# Learned estimates of DFT results for materials that may not exist (not first-principles results)

| Crystal | Space group | Case | Method | Remark | Result |
|---|---|---|---|---|---|
| CuMn<sub>6</sub>Si<sub>6</sub> | P6/mmm, no. 191 | - | ML-r²SCAN, quasi-harmonic to first order | - | average linear CTE at 300 K (r2SCAN) 10.3 ×10⁻⁶ K⁻¹ |
| Ag2SnCl6 | P-31m | - | ML-r2SCAN | - | predicted band gap 1.59 eV |
| antifluorite Li<sub>2</sub>O (111)/hexagonal SrCuAs (0001) | - | - | ML-r²SCAN+rVV10 with HSE06 band edges | - | valence-band edge of Li<sub>2</sub>O above that of SrCuAs -4.20 eV |
| a-Sb<sub>19</sub>Ge<sub>13</sub>Al<sub>6</sub>S<sub>62</sub> | - | - | ML-r²SCAN+D3 | a learned potential made the glass | predicted E<sub>g</sub> excluding tail states 2.19 eV |
| Ca<sub>2</sub>Ge<sub>7</sub>Mo<sub>3</sub>O<sub>25</sub> | F-43m, no. 216 | - | ML-HSE06 | - | predicted band gap 3.92 eV |
| amorphous Al42Nb26Ti25Ge7 oxide | - | - | ML-r²SCAN+rVV10 | a learned potential made the glass | density 3.94 g cm⁻³ |
| Co<sub>2</sub>In<sub>5</sub>Pt<sub>5</sub> | P-1, no. 2 | - | ML-r2SCAN | - | E<sub>f</sub> -0.37 eV/atom |
| a-BTmO<sub>3</sub>/SiGe interface | - | - | ML-r²SCAN with hybrid band edges | a learned potential made the glass; this method failed a lab check; 4f levels left out | conduction-band edge of BTmO<sub>3</sub> above that of SiGe 2.83 eV |
| Sm<sub>2</sub>AlIn<sub>2</sub>C<sub>3</sub>N(110) slab | Cmcm, no. 63 | - | ML-r2SCAN | - | specific surface energy 1.17 J m⁻² |
| Ba<sub>2</sub>ZnWN<sub>4</sub> | Pmn2<sub>1</sub>, no. 31 | - | ML-HSE06 | - | high-frequency dielectric constant 5.23 |
| Cd<sub>0.3125</sub>Mg<sub>0.6875</sub>S<sub>0.1875</sub>Te<sub>0.8125</sub>/Hg<sub>0.375</sub>Mg<sub>0.625</sub>S<sub>0.4375</sub>Te<sub>0.5625</sub> grown on Cd<sub>0.3125</sub>Mg<sub>0.6875</sub>S<sub>0.1875</sub>Te<sub>0.8125</sub>(001) | - | - | ML-HSE06 with spin–orbit coupling | this method failed a lab check | conduction-band edge of Hg<sub>0.375</sub>Mg<sub>0.625</sub>S<sub>0.4375</sub>Te<sub>0.5625</sub> above that of Cd<sub>0.3125</sub>Mg<sub>0.6875</sub>S<sub>0.1875</sub>Te<sub>0.8125</sub> -0.72 eV |
| NaSr<sub>7</sub>Al<sub>4</sub>Nb<sub>4</sub>O<sub>24</sub> | P-43m, no. 215 | - | ML-r2SCAN | - | E<sub>f</sub> -3.19 eV/atom |
| Ca4Ag9Pb2F21 | Cmc21 | - | ML-HSE06 | - | predicted band gap 3.43 eV |
| interface between Cr (110) and Zr-ended CaZrO<sub>3</sub> (010) | - | - | ML-r²SCAN+rVV10 with HSE06 band edges | - | barrier height Φ<sub>Bn</sub> 1.64 eV |
| Mg<sub>2</sub>Sb<sub>2</sub>O<sub>7</sub> | P2<sub>1</sub>/c, no. 14 | - | ML-r2SCAN | - | electron effective mass 0.35 mₑ |
| MgGaAlS<sub>4</sub>(001) slab | Imma, no. 74 | - | ML-r2SCAN | - | ionization potential (IP) 6.58 eV |
| a-S<sub>27</sub>Sb<sub>25</sub>Se<sub>48</sub> | - | - | ML-HSE06 | a learned potential made the glass | predicted E<sub>g</sub> excluding tail states 1.72 eV |
| a-Mg<sub>0.48</sub>Si<sub>0.33</sub>Sr<sub>0.19</sub>O<sub>0.967</sub>N<sub>0.242</sub> | - | - | ML-r2SCAN | a learned potential made the glass | energy of formation per atom -2.60 eV/atom |
| PbSnO<sub>3</sub>/Sr<sub>0.5</sub>Ca<sub>0.5</sub>ZrO<sub>3</sub> grown on LaScO<sub>3</sub>(001) | - | - | an ML model of a dielectric-dependent hybrid with spin–orbit coupling | this method failed a lab check | conduction-band edge of Sr<sub>0.5</sub>Ca<sub>0.5</sub>ZrO<sub>3</sub> above that of PbSnO<sub>3</sub> 1.93 eV |
| amorphous Si35Ag6S59 | - | - | ML-r2SCAN | a learned potential made the glass | DC dielectric constant 6.80 |
| monolayer SnS/ZrTe<sub>2</sub> interface | - | - | ML-r²SCAN+rVV10 | - | work of adhesion W<sub>adh</sub> for rigid separation 0.31 J m⁻² |
| YScMg<sub>3</sub> | P-1, no. 2 | - | ML-r2SCAN | - | plasma energy 2.62 eV |
| Tl5Te2I | I4/mcm | - | ML-r²SCAN+rVV10 | - | predicted band gap 0.44 eV |
| BaMg<sub>3</sub>SnN<sub>4</sub> | Cm, no. 8 | - | ML-HSE06 | - | high-frequency dielectric constant 5.57 |
| Li2Cu6TeS3O12 | Pmm2 | - | ML-r2SCAN | - | static dielectric constant κ 10.2 |
| Mn<sub>3</sub>Te<sub>12</sub>RuRh<sub>2</sub>(001) slab | Cmcm, no. 63 | - | ML-r2SCAN | - | N adsorption energy (r2SCAN) 1.70 eV |
| ordered Ba<sub>0.5</sub>Sr<sub>0.5</sub>ZnOSe | P3m1, no. 156 | Tb substitutional on Sr (TbSr) | ML-DD-RSH-CAM | further charges may be stable; 4f levels left out | (+1/0) level relative to the valence band maximum 3.94 eV |
| Sr<sub>4</sub>Ca<sub>3</sub>Zn<sub>30</sub>Ga | P3m1, no. 156 | - | ML-r2SCAN | - | predicted band gap 0.00 eV |
| Ba<sub>8</sub>MnZn<sub>7</sub>P<sub>8</sub> | P4/mmm, no. 123 | - | ML-r2SCAN | - | ρ(300 K) 92 μΩ·cm |
| Ba<sub>3</sub>HgTl(100) slab | Cmcm, no. 63 | - | ML-PBEsol | - | vacuum work function 2.57 eV |
| TcCu | C2/m | (001) surface | ML-RPBE | - | sulfur adsorption energy calculated with the RPBE functional -1.21 eV |
| amorphous Ge18Ag8Te74 | - | - | ML-r²SCAN+rVV10 | a learned potential made the glass | elastic modulus (E) 24.1 GPa |